compound & symmetry & functional & result \\
\hline
NbCrGe3 & P63/mmc, hexagonal & ML-r²SCAN & mean linear CTE at 300 K 12.4 ppm/°C \\
Ca2InAl2 & Cmmm & ML-r²SCAN, quasi-harmonic to first order & mean linear thermal expansion coefficient at 300 K from r2SCAN 17.3 ppm/°C \\
Ba2InTe & Cmcm, orthorhombic & ML-r²SCAN, quasi-harmonic to first order & mean linear thermal expansion coefficient at 300 K from r2SCAN 16.3 ppm/°C \\
Mg2IrBi & P4/mmm, tetragonal & ML-r²SCAN & mean linear CTE at 300 K 17.7 ppm/°C \\
Po3Te3As2P2 & Cmmm & ML-r²SCAN+rVV10, quasi-harmonic to first order & mean linear thermal expansion coefficient at 300 K from r2SCAN 19.0 ppm/°C \\
TlP3O9 & Cc, monoclinic & ML-r²SCAN & mean linear CTE at 300 K 6.6 ppm/°C \\
LaNi2Si & P63/mmc, hexagonal & ML-r²SCAN, quasi-harmonic to first order & mean linear thermal expansion coefficient at 300 K from r2SCAN 10.1 ppm/°C \\
SrFe2Si2 & I4/mmm, tetragonal & ML-r²SCAN & mean linear CTE at 300 K 11.7 ppm/°C \\